Within ML-r2SCAN+U, the (101) surface of titanium tin fluoride TiSn6F16 [C2/c, no. 15] is found to have a VBM depth below vacuum of 6.84 eV.